crystal & symmetry & system & theory & remark & result \\
\hline
melt-quenched amorphous Ge–Se–S (8 at.% Ge, 67 at.% Se and 25 at.% S) & - & - & ML-r2SCAN with HSE06's shift & a learned potential made the glass; this method failed a lab check & estimated Tauc gap 1.72 eV \\
L12 TaAl$_3$ & - & pair of Al_Ta and Ta_Al antisite defects, charge: 0 & ML-r²SCAN & - & site-exchange energy for two neighboring atoms 1.86 eV \\
a-SiO$_2$/a-HfO$_2$ (Sr oxide layer, 3.6×10¹⁴ cations cm⁻²) & - & - & ML-r²SCAN & a learned potential made the glass; this method failed a lab check; the HfO2 is largely crystalline & ΔV$_{th}$ -1.148 V \\
melt-quenched amorphous Hf$_{0.39}$Zr$_{0.33}$Mg$_{0.28}$O$_x$ & - & - & ML-r2SCAN+rVV10 & a learned potential made the glass & modulus of elasticity 140 GPa \\
IrSiC$_3$ & No. 42 & - & ML-DD-r2SCANH with spin-orbit coupling & - & estimated band gap E$_g$ 0.69 eV \\
corrugated-layer LiFeO$_2$ & - & - & ML-r2SCAN+U & - & static k value 29.5 \\
Zr$_9$Sc$_4$GeTe$_4$Se & No. 12 & - & ML-r²SCAN & without LO-TO splitting & highest optical phonon frequency at Γ 271 cm^-1 \\
melt-quenched amorphous Al–As–Te (38 at.% Al, 41 at.% As and 21 at.% Te) & - & - & ML-r2SCAN with HSE06's shift & a learned potential made the glass; this method failed a lab check & estimated Tauc gap 1.45 eV \\
Y$_6$PdP$_2$Se$_3$(112) & No. 123 & - & ML-r²SCAN & - & electron work function 2.93 eV \\
K$_4$MgP$_{14}$ & No. 122 & - & ML-r²SCAN & - & G-modulus 7.6 GPa \\
Cs$_2$Hg$_2$Br$_3$Cl$_3$ & No. 186 & - & ML-HSE06 & - & estimated band gap E$_g$ 2.82 eV \\
ZnS$_{0.0625}$Se$_{0.8125}$Te$_{0.125}$–ZnS$_{1-x}$Se$_x$ (x = 0.9375) heterointerface on a (001) GaAs substrate & - & - & ML-HSE06+SOC & this method failed a lab check & conduction band step from ZnS$_{0.0625}$Se$_{0.8125}$Te$_{0.125}$ to ZnS$_{0.0625}$Se$_{0.9375}$ -0.01 eV \\